Machine-learning estimates for possibly hypothetical materials (not simulated directly)

We ran ML-r²SCAN with HSE06 band edges on the ZnS(110)/PtTe interface (remark: this method failed a lab check) and found that its electron barrier is 1.91 eV.

We ran ML-r²SCAN with HSE06 band edges on TiTe on Si(111), with segregated Se (remark: this method failed a lab check) and found that its electron barrier is 0.31 eV.

We ran ML-r²SCAN with HSE06 band edges on LaCu2 on InAs(001) (remark: this method failed a lab check) and found that its electron barrier is -0.70 eV.

When the ZnO(10-10)/Ta2Si interface is calculated with ML-r²SCAN with HSE06 band edges (remark: this method failed a lab check), the electron barrier is -0.18 eV.

We ran ML-r²SCAN with HSE06 band edges on the 6H-SiC(0001)/IrSn2 interface (remark: this method failed a lab check) and found that its electron barrier is 1.30 eV.

We ran ML-r²SCAN with HSE06 band edges on the diamond(110)/PtSn interface (remark: this method failed a lab check) and found that its electron barrier is 4.14 eV.

We ran ML-r²SCAN with HSE06 band edges on Ti2Cu3 on InGaAs2(110) (remark: this method failed a lab check) and found that its electron barrier is -0.20 eV.

When Mg2Er on Si(110) is calculated with ML-r²SCAN with HSE06 band edges (remark: this method failed a lab check; 4f levels left out), the electron barrier is 0.35 eV.

When the BAs(001)/Mg5Ga2 interface is calculated with ML-r²SCAN with HSE06 band edges (remark: this method failed a lab check), the electron barrier is 1.20 eV.

We ran ML-r²SCAN with HSE06 band edges on YSb on Si(110), with segregated Ge (remark: this method failed a lab check) and found that its electron barrier is 0.52 eV.

We ran ML-r²SCAN with HSE06 band edges on the GaN(0001)/Y3Si5 interface (remark: this method failed a lab check) and found that its electron barrier is 0.61 eV.

When the AlGaN2(10-10)/CuAl2 interface is calculated with ML-r²SCAN with HSE06 band edges (remark: this method failed a lab check), the electron barrier is 1.64 eV.

We ran ML-r²SCAN with HSE06 band edges on the AlN(0001)/CaAu5 interface (remark: this method failed a lab check) and found that its electron barrier is 2.48 eV.

We ran ML-r²SCAN with HSE06 band edges on the InGaP2(001)/PdAs2 interface (remark: this method failed a lab check) and found that its electron barrier is 1.06 eV.

When the Si(110)/TiRe interface is calculated with ML-r²SCAN with HSE06 band edges (remark: this method failed a lab check), the electron barrier is 0.34 eV.

When Ni2Ge on InGaP2(001) is calculated with ML-r²SCAN with HSE06 band edges (remark: this method failed a lab check), the electron barrier is 0.89 eV.

We ran ML-r²SCAN with HSE06 band edges on Co on 3C-SiC(110) (remark: this method failed a lab check) and found that its electron barrier is 0.62 eV.

When the H-terminated diamond(111)/LuSi interface is calculated with ML-r²SCAN with HSE06 band edges (remark: this method failed a lab check), the electron barrier is 4.17 eV.

We ran ML-r²SCAN with HSE06 band edges on the Ge(110)/InP3 interface (remark: this method failed a lab check) and found that its electron barrier is 0.49 eV.

When PtCoO2 on InAlP2(001) is calculated with ML-r²SCAN with HSE06 band edges (remark: this method failed a lab check), the electron barrier is 1.24 eV.

When TiN on 4H-SiC(000-1) is calculated with ML-r²SCAN with HSE06 band edges (remark: this method failed a lab check), the electron barrier is 0.93 eV.

When the diamond(110)/VRh3 interface is calculated with ML-r²SCAN with HSE06 band edges (remark: this method failed a lab check), the electron barrier is 4.28 eV.

When the InGaP2(001)/TiCo3 interface is calculated with ML-r²SCAN with HSE06 band edges (remark: this method failed a lab check), the electron barrier is 0.74 eV.

We ran ML-r²SCAN with HSE06 band edges on the ZnO(0001)/LuSi interface (remark: this method failed a lab check) and found that its electron barrier is -0.54 eV.

When the BAs(001)/CaMg2 interface is calculated with ML-r²SCAN with HSE06 band edges (remark: this method failed a lab check), the electron barrier is 1.12 eV.

When the Ge(100)/Co2Si interface is calculated with ML-r²SCAN with HSE06 band edges (remark: this method failed a lab check), the electron barrier is 0.59 eV.

We ran ML-r²SCAN with HSE06 band edges on PdTe on 3C-SiC(001) (remark: this method failed a lab check) and found that its electron barrier is 0.50 eV.

We ran ML-r²SCAN with HSE06 band edges on LaCu2 on AlSb(001) (remark: this method failed a lab check) and found that its electron barrier is 0.57 eV.

We ran ML-r²SCAN with HSE06 band edges on TiOs on AlGaN2(0001) (remark: this method failed a lab check) and found that its electron barrier is 0.93 eV.

When K on c-BN(110) is calculated with ML-r²SCAN with HSE06 band edges (remark: this method failed a lab check), the electron barrier is 1.21 eV.

When Cu2Sb on AlGaN2(0001) is calculated with ML-r²SCAN with HSE06 band edges (remark: this method failed a lab check), the electron barrier is 1.58 eV.

When the 3C-SiC(100)/PtGe2 interface is calculated with ML-r²SCAN with HSE06 band edges (remark: this method failed a lab check), the electron barrier is 0.62 eV.